Throughout this document, values are a machine-learned model's estimates of what the named functional would produce, not calculations or measurements. Some random noise has been added.

The entry for the Nb–Ge complex (Nb(i)–Ge(Si)) in β-Si3N4 records the estimated DFT-HSE06 binding energy (positive if they attract) (between neutral defects) as about 0.9 eV.
For the fluorine–hafnium complex (Fᵢ–Hfᵢ) in alpha-Al₂O₃ (R-3c), we find the estimated DFT-HSE06 binding energy (positive if they attract) (between neutral defects) to be 7.6 eV.
Here the complex binding energy (neutral pair from neutral constituents, energy cost of separating the pair) for Cu at an interstitial site adjacent to H incorporated on the O sublattice (Cuᵢ–H_O) in hexagonal La₂O₃ is given by estimated DFT-HSE06 as 3.1 eV.
Estimated DFT-HSE06 puts the association energy (neutral pair from neutral constituents, energy cost of separating the pair) for C on Ga's site next to interstitial Ni in wurtzite GaN (P63mc) at about 3.7 eV.
With estimated DFT-HSE06, the association energy for neutral pair from neutral constituents (> 0 is attractive) for a N atom occupying an O lattice site adjacent to a C atom occupying an O lattice site in monoclinic zirconia (P2_1/c) is about 1.67 eV.
With exchange and correlation described by estimated DFT-HSE06, the Eb for neutral defects (isolated defects minus complex) for an interstitial vanadium atom neighboring an interstitial Mo atom in ZrSiO4 (I41/amd) is about 1.3 eV.
Property: binding energy E$_b$ (neutral pair from neutral constituents, energy cost of separating the pair); system: a vacancy of W next to Sn on W's site in 2H-WS2 (P63/mmc); estimated DFT-HSE06 value: about 0.5 eV.
When In on Al's site next to Si on O's site in rhombohedral LaAlO3 (R-3c) is treated with estimated DFT-HSE06, the pair binding energy (energy cost of separating the pair) for neutral defects is -0.05 eV.
The estimated DFT-HSE06 data give the binding energy (positive if they attract) (between neutral defects) for the fluorine-molybdenum pair (F_Se–Mo_Zn) in zinc-blende ZnSe as 0.8 eV.
Within estimated DFT-HSE06, the binding energy E_b for neutral defects (isolated defects minus complex) for the Br-Cl pair (Br_O–Cl_O) in A-lanthanum oxide comes to -0.6 eV.
With exchange and correlation described by estimated DFT-HSE06, the binding energy (positive if they attract) (between neutral defects) for a pair made of interstitial Ta and interstitial Ag (Ta_i–Ag_i) in theta-Al2O3 is about 0.0 eV.
Question: For a Bi(As)-V(As) pair in CuAu-I ordered In0.5Ga0.5As (P-4m2, an ordered alloy), what is the complex binding energy (neutral pair from neutral constituents, energy cost of separating the pair) in estimated DFT-HSE06? Answer: about 0.4 eV.
Estimated binding energy (positive if they attract) (between neutral defects) for a Fe–Ba defect pair (Fe(Zr)–Ba(Zr)) in baddeleyite (O2Zr) (estimated DFT-HSE06): 0.7 eV.
